Calculated results with some random noise added

approximate HSE06 hybrid DFT predicts that Au<sub>Si</sub>-N<sub>Si</sub> in elemental silicon (Si) has a transition level ε(0/1−) measured from the VBM of 1.35 eV.
approximate HSE06 hybrid DFT gives Cl<sub>O</sub>-Y<sub>Al</sub> in sapphire (aluminum(III) oxide) (remark: the host may rearrange around Cl_O–Y_Al(-1)) a transition level ε(1+/1−) measured from the VBM of 8.17 eV.